RuAl(110) on top of δ-MoN-structured MoN(10−11) by ML-r²SCAN+rVV10 (remark: this method failed a lab check) → work of separation 3.8 J/m²
amorphous Y66Pt18Hf16 oxide by ML-r²SCAN with HSE06's shift (remark: a learned potential made the glass; this method failed a lab check) → estimated Tauc gap 4.3 eV
KF(100) (Fm-3m) on a 4H SiC(0001)A substrate by ML-r²SCAN+rVV10 with HSE06 band edges → valence offset (film less substrate) -5.7 eV
amorphous 72SiO2–13.4Al2O3–8.5P2O5–6.1MgO (mol%) by ML-r2SCAN (remark: a learned potential made the glass) → static dielectric constant 4.5
Ca7GeN6 [Pbcn] by ML-r2SCAN → mean lattice thermal conductivity with one isotope of each element at 300 K by the Boltzmann equation in r2SCAN 2.8 W/(m K)
Au(110) (Fm-3m) contact to Bi2Se3O10(100) (C2/c) by ML-r²SCAN+rVV10 with HSE06 band edges (remark: this method failed a lab check) → electron barrier 1.1 eV
O13Sr5Ti5(1-10) surface [P-1] by ML-r2SCAN → surface energy 1.1 J/m²
ordered CdGeAs1.5P0.5 [C2] by ML-r2SCAN → electronic permittivity by r2SCAN 14
Ba2O10P2W(111) surface [P-1], from the bulk band edges by ML-HSE06 → ionization potential 8.0 eV
HfInTi2(0001) surface [P-3m1] by ML-RPBE → adsorption energy of OH by RPBE -2.1 eV
C2V3 [C2/m] by ML-r2SCAN → bulk modulus 253 GPa
Bi8Eu6Rh5Tl4 [P-3m1] by ML-r²SCAN+rVV10, quasi-harmonic to first order → mean linear thermal expansion at 300 K by r2SCAN 16 10⁻⁶/K
amorphous SiO2/HfO2 with an oxide layer of 75% P and 25% Li by ML-r2SCAN (remark: a learned potential made the glass; this method failed a lab check; the HfO2 is largely crystalline) → threshold shift -0.71 V
BaAc2GeS2 [Pmmn], (021) surface by ML-r²SCAN+rVV10 → surface energy 0.7 J/m²
Au2O7Se2 [Pba2], substitutional Te impurity at the O site (Te_O) by ML-HSE06 (remark: further charges may be stable) → transition level above valence band (0/-1) 2.4 eV
Sc3FeC4 contact on 4H-SiC(000-1) by ML-r2SCAN → interface energy 1.6 J/m²
AgGe3(010) surface [Imm2] by ML-r²SCAN+D4 → work function 4.5 eV
a-Ag29Sn21Se50 by ML-r²SCAN with HSE06's shift (remark: a learned potential made the glass; this method failed a lab check) → estimated Tauc gap 0.9 eV
GaNiZr [Cmcm] by ML-r2SCAN → bulk modulus 150 GPa
ordered HgTe0.2Se0.8 [I-4] by ML-r²SCANh → static dielectric constant 23
NbH2 contact on AlGaN2(0001) by ML-r²SCAN with HSE06 band edges (remark: this method failed a lab check) → electron barrier 1.9 eV
Ca2GaLiN4 [I-4] by ML-HSE06 → formation energy -0.5 eV per atom
amorphous 45.5Al2O3–33Y2O3–21.4TiO2 (mol%) by ML-r2SCAN (remark: a learned potential made the glass) → static dielectric constant 14
B4N3TaZr4(01-13) surface [P-3m1] by ML-PBEsol → surface energy 2.5 J/m²